* (HfO2)0.899(Y2O3)0.058(SiO2)0.042 glass: ML-r2SCAN+rVV10 (remark: a learned potential made the glass) Young modulus 144 GPa